Predictions of a model fitted to DFT (not first-principles results)

formula, symmetry, case, method, remark, result
95.3MgO-4.7Y2O3 glass (mol%), -, -, ML-r2SCAN meta-GGA, a learned potential made the glass, static dielectric constant 11.0
NiIrP, Pnma, -, ML-r2SCAN meta-GGA, -, formation energy -0.45 eV/atom
Ca2DyTe5Pb2Au, Imm2, at 300 kelvin, ML-r2SCAN meta-GGA, -, isotopically pure lattice thermal conductivity 0.65 W/(m K)
a-ZrO2 covered by crystalline W3Mo, -, -, ML-r2SCAN meta-GGA, a learned potential made the glass; this method failed a lab check, effective work function 3.99 eV
ordered Ba0.5Sr0.5SeO4, Pm, (001) facet, ML-r2SCAN meta-GGA, -, ionization potential 7.05 eV
InSi4Se, R-3m, -, ML-HSE06 hybrid DFT, -, predicted band gap 1.14 eV
MgWS4, I41/a, at 300 kelvin, ML-r2SCAN meta-GGA, -, isotopically pure lattice thermal conductivity 2.42 W/(m K)
a-Al2O3 covered by PbZr, -, -, ML-r2SCAN meta-GGA, a learned potential made the glass; this method failed a lab check, effective work function 4.05 eV